{"compound": "SrCaBiF2", "space_group": "I4mm", "method": "ML-r²SCAN", "atomic volume [Å^3/atom]": 22.3}
{"compound": "Hg2Zn3S5", "space_group": "Imm2", "method": "ML-r²SCAN", "estimated direct gap Eg^dir [eV]": 1.10}
{"compound": "WO2F2", "space_group": "Cc", "method": "ML-r2SCAN+rVV10 and r2SCAN", "highest polar longitudinal optical phonon frequency [1/cm]": 1077}
{"compound": "NiIr2Ti3(PO4)6", "space_group": "C2/c", "method": "ML-r2SCAN+U", "Js [T]": 0.037}
{"compound": "LaInGe (100)", "space_group": "Pnma", "method": "ML-r²SCAN", "mean tensile surface stress (τ11 + τ22)/2 [N/m]": 0.71}
{"compound": "KY6O12", "space_group": "Cc", "method": "ML-r²SCAN", "cohesion energy [eV/atom]": 6.28}
{"compound": "zinc fluoride (100)–iridium(111) interface", "method": "ML-r2SCAN+rVV10", "metal–substrate distance [Å]": 2.13}
{"compound": "SrRh2Al2", "space_group": "I4/mmm", "system": "neutral vacant Al site (VAl), Al-rich conditions", "method": "ML-r²SCAN", "change in total magnetic moment [μ_B]": -0.01}